README: all listed values are machine-learned estimates of what the stated method would give and should not be cited as calculations or measurements. Some random noise has been added.

For Pt on Si's site next to Y on Si's site in zinc-blende SiGe (F-43m, an ordered alloy), we find the ML-predicted HSE06 binding energy (positive if they attract) (between neutral defects) to be about 1.3 eV.
The ML-predicted HSE06 value of the binding energy (positive if they attract) (between neutral defects) for the complex formed by an oxygen vacancy and cobalt at an interstitial site in monoclinic HfO2 is 1.36 eV.
Modelling the complex formed by interstitial B and interstitial Mo (B$_{\mathrm{i}}$–Mo$_{\mathrm{i}}$) in θ-Al$_{2}$O$_{3}$ with ML-predicted HSE06, one finds that the E$_{b}$ (positive means attraction) for neutral defects is 3.3 eV.
System: an interstitial cobalt atom held at the Te2V cluster in diamond cubic Si (Fd-3m) (remark: all defects neutral); functional: ML-predicted HSE06; interstitial-to-cluster binding energy: 2.61 eV.
The entry for the Li_i defect in the interfacial region of TiPt$_{3}$/Ge(001) (remark: an idealized interface) records the ML-predicted r²SCAN interfacial segregation energy (energy at the preferred interface site, taking the semiconductor interior as zero) as -1.0 eV.
For the (B_Ge–Ni_Ge) defect complex in zinc blende SiGe (ordered alloy), the ML-predicted HSE06 binding energy (positive if they attract) (between neutral defects) is -0.1 eV.
Here the association energy for neutral defects (energy released on pairing) for a complex of vanadium replacing Ga and a Cl interstitial in CuAu-type GaInAs2 (ordered alloy) is given by ML-predicted HSE06 as 0.88 eV.
Applied to a layer of Ta(110) on a substrate of MoN(10$\bar{1}$0) with 6.2 atoms of oxygen per square nanometre sandwiched between them (remark: this method has passed no lab check, and failed one on pairs that react), ML-predicted r²SCAN+rVV10 gives the relaxed work of adhesion as about 2.2 J/m².
With the ML-predicted HSE06 functional, the binding energy (positive if they attract) (between neutral defects) for the Te–Zn complex (Te_Ge–Znᵢ) in α-germanium works out to 0.7 eV.
ML-predicted r²SCAN puts the film-substrate work of separation (including relaxation, with the impurity remaining on the surface where it is more stable) for the Zn(0001)/Ti-ended Ti$_{2}$AlC(0001) junction incorporating 1.8 atoms/nm² of nitrogen (remark: not checked against measurements) at 2.7 J/m².
Density functional theory with ML-predicted r²SCAN puts the interfacial segregation energy (energy at the preferred interface site, taking the semiconductor interior as zero) for an interstitial vanadium atom placed at the YTe-on-SiGe(110) interface (remark: an idealized interface) at about -1.23 eV.
If ML-predicted r²SCAN+rVV10 is used for the Al(111)/MoSi$_{2}$(001) interface with sulfur at 9.8 atoms per nm² (remark: this method has passed no lab check, and failed one on pairs that react), the resulting relaxed film-substrate work of separation is about 1.2 J/m².
